Crystal; Space group; Method; Remark; Result
HfO2 with a Ni3Sb overlayer; -; ML-r2SCAN; a learned potential made the glass; unrelaxed work of separation 0.59 J/m²
Mg2Ge; Pnma; ML-r2SCAN; -; shear modulus 27.5 GPa